Estimated by a model fitted to DFT

cubic Pb(100)/rhombohedral KLaTe2(01-12) by ML-r2SCAN+rVV10 (remark: this method failed a lab check: work of separation) => work of interfacial separation 0.4 J/m^2
orthorhombic MgB4(100)/orthorhombic AlTaO4(010) by ML-r2SCAN+rVV10 => work of interfacial separation 1.03 J/m^2
cubic Cu(100)/tetragonal Ti4O5(101) by ML-r2SCAN+rVV10 => work of interfacial separation 2.84 J/m^2
cubic Cu(100)/cubic ScF3(100) by ML-r2SCAN+rVV10 (remark: this method failed a lab check: work of separation) => work of interfacial separation 0.49 J/m^2
Fm-3m Ni(100) on Pm-3m ZrRh3(100) by ML-r2SCAN+rVV10 => work of interfacial separation 4.47 J/m^2
I4/m Zr5Te4(110) on P4/mmm K2PdCl4(111) by ML-r2SCAN+rVV10 (remark: this method failed a lab check: work of separation) => work of interfacial separation 0.99 J/m^2
cubic CoSi2(111)/cubic YMg(100) by ML-r2SCAN+rVV10 => work of interfacial separation 3.34 J/m^2
Ta(110)/TeO2(101) by ML-r2SCAN+rVV10 (remark: this method failed a lab check: a work of adhesion's change between two substrates) => work of separation (WoS) 3.65 J/m^2
cubic TiRe(110)/cubic Pd(110) by ML-r2SCAN+rVV10 => work of interfacial separation 5.05 J/m^2
cubic Pd(110)/tetragonal NbPd3(112) by ML-r2SCAN+rVV10 => work of interfacial separation 3.94 J/m^2
orthorhombic Mo2C(010)/hexagonal NiSb(0001) by ML-r2SCAN+rVV10 => work of interfacial separation 4.24 J/m^2
cubic Ta(110)/hexagonal HfB2(11-20) by ML-r2SCAN+rVV10 => work of interfacial separation 4.95 J/m^2
Cmcm ScGe2(021) on F-43m CuBr(110) by ML-r2SCAN+rVV10 (remark: this method failed a lab check: work of separation) => work of interfacial separation 1.16 J/m^2
cubic ZrRu(111)/cubic HfC(100) by ML-r2SCAN+rVV10 => work of interfacial separation 3.19 J/m^2
hexagonal Nb3Se4(10-10)/rhombohedral CdCl2(0001) by ML-r2SCAN+rVV10 (remark: this method failed a lab check: work of separation) => work of interfacial separation 0.49 J/m^2
P4/mmm TaRu(101) on Pnnm CuSe2(010) by ML-r2SCAN+rVV10 => work of interfacial separation 2.99 J/m^2
trigonal Ta2N(0001)/rhombohedral MgTiO3(0001) by ML-r2SCAN+rVV10 (remark: this method failed a lab check: work of separation) => work of interfacial separation 3.18 J/m^2
cubic YbIn(110)/rhombohedral NdAlO3(0001) by ML-r2SCAN+rVV10 (remark: this method failed a lab check: work of separation) => work of interfacial separation 1.5 J/m^2
trigonal Ag2F(01-11)/cubic Al(100) by ML-r2SCAN+rVV10 => work of interfacial separation 2.15 J/m^2
hexagonal AuSn(0001)/tetragonal Hf3Te2(001) by ML-r2SCAN+rVV10 => work of interfacial separation 0.8 J/m^2
R-3c LaCuO3(10-14) on F-43m YNiSb(110) by ML-r2SCAN+rVV10 (remark: this method failed a lab check: work of separation) => work of interfacial separation 3.17 J/m^2
cubic ThRh3(110)/tetragonal CdGeAs2(110) by ML-r2SCAN+rVV10 (remark: this method failed a lab check: work of separation) => work of interfacial separation 3.33 J/m^2
hexagonal Ti2InN(0001)/cubic LaN(100) by ML-r2SCAN+rVV10 (remark: this method failed a lab check: work of separation) => work of interfacial separation 2.34 J/m^2
cubic Si(111)/trigonal SnSe2(0001) by ML-r2SCAN+rVV10 => work of interfacial separation 1.48 J/m^2